Surrogate-model predictions

Q: What does ML-predicted HSE give for a complex of a lanthanum atom occupying a gallium lattice site and a lithium atom occupying a gallium lattice site (LaGa–LiGa) in beta-Ga2O3?
A: The binding energy for La(Ga)[0] + Li(Ga)[0] ⇌ (La(Ga)–Li(Ga))[0] (energy cost of separating the pair) is 1.09 eV.